- KTa0.5Sb0.5O3/K0.5Ag0.5TaO3 heterojunction, (001) orientation, at the in-plane lattice constant of BaSnO3: an ML model of a dielectric-dependent hybrid + SOC (remark: this method failed a lab check) electron barrier from the first layer into the second -0.46 eV